Rough figures, taken from calculations and perturbed at random

Within approximate HSE06 hybrid DFT, Nb on Zr's site next to Y on Zr's site in monoclinic ZrO2 in P21/c is found to have a (0/-1) charge transition level above the VBM of 3.92 eV. The sulfur-nitrogen pair (S_O–N_i) in monoclinic HfO2 was studied in approximate HSE06 hybrid DFT (remark: S_O–N_i(+6) may not be converged; S_O–N_i(+5) can rearrange into a lower defect; S_O–N_i(+5) may not be converged; S_O–N_i can rearrange into a lower defect; a level of S_O–N_i may be missing), where its (+6/+5) charge transition level above the VBM equals 0.75 eV.